- Sc3VMo4 (space group #71): ML-r²SCAN ΔEf 0.1 eV/atom
- Na4MnSi2S8 (space group #2): ML-HSE ΔEf -1.0 eV/atom